Properties predicted by machine learning.

According to ML-DFT (r2SCAN), ruthenium oxide (Ru₂O₅) in C2/m (at T = 300 K) has a lattice thermal conductivity (k_L) of 29.7 W/mK.